Co0.35Fe0.29P0.23B0.13 metallic glass | ML-DFT (r2SCAN) (remark: a learned potential made the glass; the modulus is about 15% above a fully relaxed glass's) | Young's modulus: 172 GPa
PrZn in P63/mmc, neutral Pr vacancy, Pr-rich | ML-DFT (r2SCAN) | formation energy: 2.06 eV